Q: What does ML-DFT-r2SCAN give for the a-SiO<sub>2</sub>/a-HfO<sub>2</sub> heterostructure with a ternary oxide interlayer of 50 cation% Be and 50 cation% Ho at a cation sheet density of 10.9×10¹⁴ cm⁻² (remark: a learned potential made the glass; this method failed a lab check; the HfO2 is largely crystalline)?
A: The threshold shift is -0.18 V.